Machine-learning estimates (not first-principles results)

When monoclinic CoIrLa [C2/m, monoclinic] is calculated with ML-r²SCAN, the formation energy is -0.44 eV/atom.
We ran ML-PBEsol on HfPtSn [P4/mmm] and found that its formation energy is -0.83 eV/atom.